1. Sc3AlSe6 (R3): ML-HSE06 predicted energy band gap 1.90 eV
2. a-ZrO2 with a Be3W metal gate: ML-r2SCAN (remark: a learned potential made the glass) W_sep (unrelaxed) 3.41 J m⁻²